Estimated by a model fitted to DFT

{"formula": "CSi", "sg": "#186", "case": "vacancy-mediated Mg diffusion on the C sublattice, 4H, q=-3", "xc": "ML-r2SCAN", "migration barrier [eV]": 4.06}
{"formula": "O2Ti", "sg": "#136", "case": "interstitial Fe (Fe_i) diffusion, rutile, q=+4", "xc": "ML-estimated r2SCAN", "migration barrier [eV]": 1.41}
{"formula": "C", "sg": "#227", "case": "interstitial Zn (Zn_i) diffusion, diamond-cubic, q=+1", "xc": "surrogate r2SCAN", "migration barrier [eV]": 0.93}
{"formula": "CaF2", "sg": "#225", "case": "interstitial Hf (Hf_i) diffusion, fluorite-type, q=+2", "xc": "ML-predicted r2SCAN", "migration barrier [eV]": 1.91}
{"formula": "ordered Si0.5Ge0.5", "sg": "#216", "case": "interstitial Se (Se_i) diffusion, ordered zinc-blende, q=+2", "xc": "estimated r2SCAN", "migration barrier [eV]": 1.37}
{"formula": "CdTe", "sg": "F-43m", "case": "He migration by the interstitial mechanism, zinc-blende, charge +2", "xc": "ML-estimated HSE06", "migration barrier [eV]": 0.73}
{"formula": "GaN", "case": "vacancy-mediated Cu diffusion on the Ga sublattice, q=-4", "xc": "estimated r2SCAN", "migration barrier [eV]": 2}
{"formula": "SnO2", "sg": "P42/mnm", "case": "Re migration by the interstitial mechanism, rutile, charge +2", "xc": "ML-predicted r2SCAN", "migration barrier [eV]": 1.35}
{"formula": "Al2O3", "sg": "#167", "case": "interstitial C (C_i) diffusion, corundum, q=0", "xc": "estimated r2SCAN", "migration barrier [eV]": 2.48}
{"formula": "La2O3", "sg": "#164", "case": "interstitial S (S_i) diffusion, hexagonal, q=0", "xc": "surrogate r2SCAN", "migration barrier [eV]": 0.91}
{"formula": "O2Si", "sg": "#154", "case": "interstitial P (P_i) diffusion, α-quartz, q=+3", "xc": "estimated r2SCAN", "migration barrier [eV]": 1.31}